| formula | space group | case | functional | remark | result |
|---|---|---|---|---|---|
| LaSbTe3 | Pnma | Te on Sb's site | ML-DD-RSH-CAM | further charges may be stable | acceptor level (0/-1) above E_v 0.5 eV |
| Cu (100)–1L TiS3 interface | - | - | ML-r2SCAN+rVV10 with HSE06 band edges | this method failed a lab check | electron Schottky barrier 0.2 eV |